Surrogate-model predictions

When In migration by the interstitial mechanism in SiC (space group F-43m) (3C, charge +1) is calculated with ML-estimated r2SCAN, the migration barrier is 2.02 eV.